Surrogate-model predictions

surrogate r2SCAN+rVV10 predicts that BaAg₅(10-10) on a Ni₃N(10-11) substrate has a W_sep of 2.77 J/m².
surrogate r2SCAN+rVV10 gives YGe(001) on a GeS(100) substrate (remark: this method failed a lab check: work of separation) a W_sep of 0.94 J/m².
surrogate r2SCAN+rVV10 gives NbC(100) on a Ta₂GaC(0001) substrate a W_sep of 4.19 J/m².
surrogate r2SCAN+rVV10 gives V(110) on CoSi(001) (FeSi structure) (remark: this method has passed no lab check, and failed one on pairs that react) a W_sep of 4.96 J/m².
surrogate r2SCAN+rVV10 gives TiSi(210) on a Ta₂Si(101) substrate a W_sep of 3.52 J/m².
surrogate r2SCAN+rVV10 gives PdGa(100) on a Zr₃Si(100) substrate a W_sep of 3.1 J/m².
surrogate r2SCAN+rVV10 gives Im-3m Li(100) on P42/mnm Ti2N(111) a W_sep of 1.66 J/m².
surrogate r2SCAN+rVV10 gives P63/mmc Mo2GaC(0001) on Fd-3m Ge(100) (remark: this method failed a lab check: work of separation) a W_sep of 3.18 J/m².
surrogate r2SCAN+rVV10 predicts that Pb₃O₄(100) on a monoclinic HfO₂(11-1) substrate has a W_sep of 1.14 J/m².
surrogate r2SCAN+rVV10 predicts that PrMg₂(110) on a TaN(10-10) [P-6m2] substrate has a W_sep of 2.52 J/m².
surrogate r2SCAN+rVV10 predicts that Mo₃Si(100) on a ZrH₂(112) substrate has a W_sep of 3.84 J/m².
surrogate r2SCAN+rVV10 gives YB₄(110) on a CrB(010) substrate a W_sep of 4.23 J/m².